About these data: all values are estimated by a machine-learned model of the named method and are neither calculated nor measured. Some random noise has been added.

Within estimated HSE06, the binding energy (drop in energy from two distant neutral defects to one neutral pair) for Ag at a site normally held by Ge next to an extra Au atom between lattice sites in SiGe comes to 1.8 eV.
For a single Li interstitial adjacent to one Sr atom in place of a host Al atom in α-Al2O3, estimated HSE06 gives the complex binding energy (sum of the two neutral formation energies minus that of the neutral pair) as 6.6 eV.
The entry for a single Cr atom replacing Ga adjacent to interstitial Ru in In0.5Ga0.5As, with In and Ga in alternate (001) planes (the real alloy is mostly random) records the estimated HSE06 pair binding energy (energy of the isolated neutral defects minus that of the neutral pair) as about 1.3 eV.
Based on estimated r2SCAN+rVV10, the relaxed work of adhesion for an interface holding 0.43 ML of N between Rh(111) and Pt-ended PtCoO2(0001) (delafossite structure) (remark: this method has passed no lab check, and failed one on pairs that react) is estimated at 4.3 J/m2.
For Cr(110) deposited over 1/4 ML of Zr on baddeleyite-type ZrO2(111) (remark: this method failed a lab check: a work of adhesion's change between two substrates), the work of separation (relaxed, with the impurity staying on whichever surface gives the lower energy) at the estimated r2SCAN+rVV10 level of theory is 1.1 J/m².
The interface segregation energy obtained with estimated r2SCAN for the Fe_i defect at the interface that Ge(111) forms with PtGa2 (remark: an idealized interface) is about -2.8 eV.
Evaluating the relaxed separation energy per unit area for an interface holding 7.8e14 N atoms per square centimetre between AgMg(110) and Si-ended Ti3SiC2(0001) (312 MAX structure) (remark: not checked against measurements) with estimated r2SCAN gives about 1.0 J/m².
If estimated HSE06 is used for a defect pair in monoclinic HfO2 with an extra C atom between lattice sites next to the S-on-O substitution, the resulting binding energy (drop in energy from two distant neutral defects to one neutral pair) is about 0.08 eV.
Using estimated r2SCAN, we find that the relaxed interfacial work of separation for Ni(111) deposited over F impurities at 7.2e14 cm⁻² on rutile-type RuO2(100) (remark: not checked against measurements) is about 1.7 J/m2.
